Within ML-DFT (r2SCAN), ZnGa2SiGe3O12 (Imma) is found to have a modulus of rigidity of 118 GPa.